Properties predicted by machine learning for known or invented materials (not first-principles results):

1. orthorhombic KCuPaSe3 (space group Cmcm): ML-HSE predicted band gap Eg 2.22 eV
2. Ir(111)/ZnF2(100): ML-r2SCAN+rVV10 with HSE06 band edges electron Schottky barrier 2.29 eV
3. Al alloyed with Ru (T = 800 K): ML-r²SCAN intergranular segregation free energy -0.47 eV
4. amorphous Sb6Te94: ML-r2SCAN+D3 (remark: a learned potential made the glass) predicted bandgap energy with band tails omitted 0.85 eV
5. hexagonal CsTi2SbO6 (space group P6_3): ML-HSE06, on the structure from r2SCAN+rVV10 HSE06 electronic dielectric constant 3.51
6. tetragonal NaGaSbH (space group I-4m2): ML-r²SCAN effective mass of a hole (m*h) 0.36 m_0
7. tetragonal Ac4SbS3 (space group I4/mmm): ML-r²SCAN bulk modulus B0 68 GPa
8. RuP2 (space group Pnnm), P and Ru on each other's sites, charge: 0: ML-r²SCAN energy cost of swapping two nearby atoms 4.97 eV
9. amorphous Se-Ga-Ge-As (17 at.% Ga, 11 at.% Ge and 4 at.% As, balance Se): an ML model of a learned potential specific mass 4.28 g cm⁻³
10. R-3c AlF3(0001) on P212121 BaSiO3(001): ML-r2SCAN+rVV10 with HSE06 band edges valence-band offset (AlF3 minus BaSiO3) -4.15 eV
11. 3C-Ag, dilute solid solution of platinum: ML-r²SCAN solution energy referenced to the solute's elemental chemical potential -0.01 eV
12. YRh5/ZnTe(110) interface: ML-r²SCAN interface energy E_int -0.34 J/m2
13. PbSn0.75Ti0.25O3/BiScO3 interface, (001) orientation, at the in-plane lattice constant of KTaO3: an ML model of a dielectric-dependent hybrid + SOC (remark: this method failed a lab check) valence-band offset (PbSn0.75Ti0.25O3 minus BiScO3) -0.16 eV
14. monoclinic LiScW2O8 (space group C2/m): ML-r²SCAN electronic contribution to the dielectric constant from r2SCAN 4.33
15. amorphous silicon magnesium strontium oxide (Si0.47Mg0.35Sr0.18O1.47): an ML model of a learned potential specific mass 3.02 g cm⁻³
16. ZrVSi on InGaP2(001): ML-r2SCAN with HSE06 band edges (remark: this method failed a lab check) electron Schottky barrier 0.73 eV
17. amorphous aluminum silicon magnesium oxide (Al0.48Si0.29Mg0.23O1.53): ML-r2SCAN with HSE06's shift (remark: a learned potential made the glass; this method failed a lab check) predicted Tauc gap energy ET 5.72 eV
18. monolayer SnSe2 contacted by TiN(110): ML-r2SCAN+rVV10 unrelaxed interfacial cleavage energy 3.55 J/m2
19. Ar(100)/ZnSe2(110): ML-r2SCAN+rVV10 (remark: this method failed a lab check) interface separation energy 0.12 J/m2
20. cubic TiRuZn4 (space group F-43m), missing titanium atom, optimal growth conditions for forming the defect: ML-r2SCAN with HSE06 band edges (remark: further charges may be stable) formation energy with the Fermi level at midgap 0.95 eV
21. Cr(110)/Pd2Si(10−11): ML-r2SCAN+rVV10 (remark: this method failed a lab check) work of interfacial separation per unit area 3.33 J/m2
22. 2L-PtGa2S4: ML-r2SCAN+rVV10 (remark: this method failed a lab check) separation work 0.316 J/m2
23. cubic DyY2Cd3Ag12 (space group F-43m): ML-r²SCAN (remark: 4f levels left out) predicted band gap Eg 0.00 eV
24. monolayer SnS2 contacted by Mo(100): ML-r2SCAN+rVV10 unrelaxed interfacial cleavage energy 7.91 J/m2
25. Sr2BeO3 (space group P-1), (010) surface: ML-RPBE nitrogen adsorption energy calculated with the RPBE functional 2.08 eV
26. orthorhombic TiZn(CN2)2 (space group Ccce): ML-r2SCANh high-frequency dielectric constant 6.08
27. tetragonal LaNb3S6 (space group I-42d): ML-r²SCAN high-frequency dielectric constant 13.1
28. K0.5Ag0.5NbO3/Ba0.5Sr0.5TiO3 interface, (001) orientation, at the in-plane lattice constant of PbZr0.5Ti0.5O3: an ML model of a dielectric-dependent hybrid + SOC (remark: this method failed a lab check) conduction-band offset (Ba0.5Sr0.5TiO3 minus K0.5Ag0.5NbO3) 0.41 eV
29. rhombohedral Cs4TlSb2Cl12 (space group R-3m): ML-r2SCAN+rVV10 plasma frequency ωp 1.20 eV
30. Ca23NiHf4O32 (space group Cmmm): ML-HSE predicted band gap Eg 4.90 eV
31. TiCrTaO6 (space group P42nm): ML-r2SCAN+U bulk modulus B0 236 GPa
32. triclinic Y2MgNSe2F(-112) surface (space group P-1): ML-r²SCAN ionization potential (IP) 5.10 eV